Surrogate-model predictions

{"compound": "HfZrO4", "space_group": "Pc", "system": "P at a site normally held by Hf and an empty Zr lattice site on neighbouring sites, an ordered alloy", "method": "ML-estimated HSE06", "binding energy for all-neutral constituents [eV]": 3.9}
{"compound": "monoclinic HfO2", "space_group": "P21/c", "system": "single C atom replacing O next to W on the Hf sublattice", "method": "ML-predicted HSE06", "binding energy (positive if they attract) (Fermi level at the conduction band's bottom) [eV]": -0.35}
{"compound": "beta-Si3N4", "space_group": "P63/m", "system": "nearest-neighbor pair of a Si vacancy and substitutional Ca on the Si sublattice", "method": "surrogate HSE06", "energy lowering upon pairing, Ca_Si(-2) + v_Si(-2) → Ca_Si–v_Si(-4) [eV]": -0.48}
{"compound": "wurtzite GaN", "system": "V_Ga vacancy next to a V_Ga vacancy", "method": "surrogate HSE06", "remark": "shallow levels aren't counted", "transition level above valence band (+1/0) [eV]": 0.5}
{"compound": "zinc-blende GaAs", "system": "Sr_Ga substitutional defect adjacent to a single Cr interstitial", "method": "ML-predicted HSE06", "remark": "shallow levels aren't counted", "+1/0 thermodynamic level (from VBM) [eV]": 0.51}
{"compound": "bromellite (BeO)", "system": "substitutional C on the O sublattice paired with a F atom occupying an O site", "method": "estimated HSE06", "remark": "shallow levels aren't counted", "transition level above valence band (+3/+2) [eV]": 1.84}
{"compound": "4H-SiC", "system": "Cl interstitial in the first coordination shell of the O_i defect", "method": "ML-estimated HSE06", "remark": "shallow levels aren't counted", "+1/-1 ionization level above the VBM [eV]": 2.13}
{"compound": "HfSiO4", "space_group": "I41/amd", "system": "Nb on Si's site next to interstitial N", "method": "ML-HSE06", "defect-pair binding energy for Nb_Si(+1) + N_i(+2) → Nb_Si–N_i(+3) [eV]": -0.54}
{"compound": "β-Ga2O3", "system": "germanium at a gallium site next to yttrium in place of one gallium atom", "method": "surrogate HSE06", "binding energy for all-neutral constituents [eV]": 0.05}
{"compound": "wurtzite ZnO", "space_group": "P63mc", "system": "Si_Zn-K_i pair", "method": "surrogate HSE06", "binding energy (positive if they attract) (Si_Zn(+2) + K_i(+1) → Si_Zn–K_i(+3)) [eV]": -1.01}
{"compound": "Y2O3", "system": "interstitial S with charge +2, bixbyite", "method": "ML-r2SCAN", "long-range migration barrier [eV]": 1.6}
{"compound": "WSe2", "space_group": "P63/mmc", "system": "Sn migration by the interstitial mechanism, bulk 2H, charge 0", "method": "surrogate r2SCAN", "rate-limiting migration barrier [eV]": 1.37}
{"compound": "YF3", "space_group": "Pnma", "system": "+1 state of N_F + V_F complex, orthorhombic", "method": "surrogate r2SCAN", "migration enthalpy [eV]": 0.8}
{"compound": "zinc-blende GaP", "system": "C_P-Sr_Ga complex", "method": "ML-estimated HSE06", "binding energy for C_P(-1) + Sr_Ga(+1) → C_P–Sr_Ga(0) [eV]": 0.92}
{"compound": "cubic diamond (C)", "system": "Sb_C-Li_i pair", "method": "ML-HSE06", "remark": "shallow levels aren't counted", "transition level below conduction band (+1/0) [eV]": 2.36}
{"compound": "Al2O3", "space_group": "R-3c", "system": "interstitial N atom in charge state -1, corundum", "method": "ML-estimated HSE06", "kinetic barrier to long-range diffusion [eV]": 2}
{"compound": "c-BN", "system": "La-on-B substitution and C at a site normally held by B on neighbouring sites", "method": "ML-HSE06", "defect-pair binding energy for C_B(+1) + La_B(+1) → C_B–La_B(+2) [eV]": 0.12}
{"compound": "diamond cubic Si", "system": "first-neighbour pair formed by Co at an interstitial site and the Cl_Si substitutional defect", "method": "ML-estimated HSE06", "remark": "shallow levels aren't counted", "location of ε(+1/0) above the valence band edge [eV]": 0.73}
{"compound": "NiSi2", "space_group": "Fm-3m", "system": "tungsten migration by the vacancy mechanism, fluorite-type, on Ni's site, paired with a vacancy of Ni", "method": "ML-r2SCAN", "diffusion barrier [eV]": 3.29}
{"compound": "quartz-type GeO2", "system": "Sb on Ge's site next to interstitial Cu", "method": "surrogate HSE06", "remark": "shallow levels aren't counted", "transition level above valence band (+2/0) [eV]": 3.18}
{"compound": "zinc-blende CdTe", "system": "nearest-neighbor pair of Se on the Te site and C at a Te site", "method": "estimated HSE06", "binding energy of the 0 complex [eV]": 0.15}
{"compound": "zinc-blende GaSb", "system": "nearest-neighbor pair of P substituting for Ga and a Mg atom occupying a Ga site", "method": "ML-predicted HSE06", "binding energy (positive if they attract) (Mg_Ga(-1) + P_Ga(0) → Mg_Ga–P_Ga(-1)) [eV]": 0.21}
{"compound": "B1 MgO", "system": "Hf substituting for Mg next to N occupying one O site", "method": "ML-HSE06", "Fermi-level-dependent binding energy at mid-gap [eV]": 1.79}
{"compound": "rhombohedral LaAlO3", "system": "C on O's site next to Mg on Al's site", "method": "ML-HSE06", "pair binding energy at total charge +5 [eV]": 1.57}